Machine-learning estimates for known or invented materials (not calculations).

formula & symmetry & system & theory & result \\
\hline
Ga5RhNi4 & P4/mmm & (110) facet & an ML model of the study of adsorption in HSE06+D4 (starting from r2SCAN's structures) & nitrogen adsorption energy E_ads at the HSE06-D4 level 0.56 eV \\
PbCuTm & P63mc & (0001) facet & ML-r²SCAN & E_ads(H) from r2SCAN -0.98 eV \\
Ni3Mg2Ge & R-3m & (10-11) facet & ML-r²SCAN & E_ads of H2O (r2SCAN) -0.88 eV \\
HfSr2Se4 & I4/mmm & (101) facet & ML-RPBE & adsorption energy of COOH calculated with the RPBE functional -0.03 eV \\
SrTiO3 & R-3 & (01-12) surface & ML-r²SCAN & E_ads of NH3 (r2SCAN) -0.94 eV \\
Sn2LaAs & Cmcm & (010) facet & ML-RPBE & energy of oxygen adsorption with the revised Perdew–Burke–Ernzerhof (RPBE) functional -0.09 eV \\
Ir2Ru & Immm & (110) facet & ML-RPBE & energy of nitrogen adsorption with the revised Perdew–Burke–Ernzerhof (RPBE) functional -0.32 eV \\
GaZnRhMn & F-43m & (100) facet & ML-r²SCAN & E_ads(H) from r2SCAN -0.38 eV \\
PdPt & R-3m & (01-12) facet & ML-RPBE & energy of carbon adsorption with the revised Perdew–Burke–Ernzerhof (RPBE) functional 2.06 eV \\
ZnCu2Ti2 & Cmmm & (010) facet & ML-RPBE & energy of hydrogen adsorption with the revised Perdew–Burke–Ernzerhof (RPBE) functional -0.53 eV \\
Co4Al6NbGe7 & Pm & (010) facet & an ML model of the study of adsorption in HSE06+D4 (starting from r2SCAN's structures) & hydrogen adsorption energy E_ads at the HSE06-D4 level -0.58 eV \\
GaCu2Ti3 & P4/mmm & (110) facet & ML-r²SCAN & E_ads of CO (r2SCAN) -2.81 eV \\